Neural-network predictions for materials that may not exist (not simulated directly)

[ML-r2SCANh] SrNdGaO4 (Aem2): ε_inf = 3.91
[ML-r²SCAN] U3CdRb4O12 (Pnna): ε_inf = 3.94
[ML-HSE06, on the structure from r2SCAN] BaTlSbW2O9 (P-3m1): ε_∞ (HSE06) = 3.57
[ML-HSE] Be3Ni4Si3O12Se (P-43n): ε_inf = 3.17
[ML-r²SCAN] AlAgCd2S4 (I-42m): clamped-ion permittivity ε_∞ computed with the r2SCAN functional = 5.35
[ML-r²SCAN] SiGe2RuO6 (R3): clamped-ion permittivity ε_∞ computed with the r2SCAN functional = 4.90
[ML-HSEsol] Al2Cd3Te6 (C2): ε_inf = 7.06
[ML-HSE] InP3O9 (P21): ε_inf = 2.43
[ML-HSE] CsSrN9 (C2/c): ε_inf = 2.74
[ML-HSE] Ba4Bi2S (I4/mmm): ε_inf = 8.8
[ML-PBE0] W2Ti13O32 (C2): ε_inf = 5.39
[ML-HSE] CuNbLi6Ge3F26 (P-1): ε_inf = 2.18
[ML-HSE] NbTaLuYO7 (Cc): ε_inf = 5.20
[ML-r2SCAN+U and HSE06] CaMnAl2O6 (C2): ε_inf = 3.74
[ML-HSE] PbMg15Se8S8 (Fmm2): ε_inf = 4.47
[ML-r²SCAN] Cr6AlRbSe3S8 (P1): clamped-ion permittivity ε_∞ computed with the r2SCAN functional = 7.99
[ML-r²SCAN] Al6Rb7I20F17 (Pa-3): clamped-ion permittivity ε_∞ computed with the r2SCAN functional = 3.18
[ML-r2SCAN+U and HSE06] K3Rb9MnMo3F25 (Fm-3m): ε_inf = 2.01
[ML-r2SCAN0] Ru3TiLu8O20 (Cmc21): ε_inf = 4.53
[ML-HSE] SnSr5Te6 (C2/m): ε_inf = 6.44
[ML-r2SCANh] PbHf3O7 (P21/m): ε_inf = 4.51
[ML-r²SCAN] YF3 (P-3c1): ε_inf = 2.63
[ML-r²SCAN] Mg6Bi2O9 (P-3): ε_inf = 3.73
[ML-r²SCAN] La3AsTe3 (R3c): clamped-ion permittivity ε_∞ computed with the r2SCAN functional = 11.8
[ML-HSE] AgF (Fm-3m): ε_inf = 3.43
[ML-HSE] ZnMgSe2 (R3m): ε_inf = 5.10
[ML-HSE] Mg3Ti3SiO10F2 (Cc): ε_inf = 3.67
[ML-r2SCANh] Nb8LiK7O16F16 (P1): ε_inf = 2.99
[ML-r2SCAN+U and HSE06] GdYbV2O8 (P63): ε_inf = 3.86
[ML-r²SCAN] Bi16Hg7CaO32 (P-1): ε_inf = 5.62
[ML-r²SCAN] Ag2CaS2 (P-3m1): clamped-ion permittivity ε_∞ computed with the r2SCAN functional = 6.40
[ML-r²SCAN] BeZnBPN4 (I-4): ε_inf = 4.80